Ti12CuAl3 (P4mm) | ML-DFT (PBEsol) | K0: 119 GPa
Co2PaUO8 (P2_1/c) | ML-r2SCAN+U | K0: 143 GPa
Mn7Be16MoRuRh7 (Fm-3m) | ML-r2SCAN meta-GGA | K0: 167 GPa
Ta3Si4 (Cmcm) | ML-DFT (PBEsol) | K0: 202 GPa
Tm3Zn3Cr23 (Fmmm) | ML-r2SCAN+rVV10 | K0: 89 GPa
Cu6Si3Ge2Te10S3 (P321) | ML-r2SCAN meta-GGA | K0: 49.8 GPa
CdAl4O7 (C2/c) | ML-r2SCAN meta-GGA | K0: 144 GPa
Al38VN39 (Cm) | ML-r2SCAN meta-GGA | K0: 208 GPa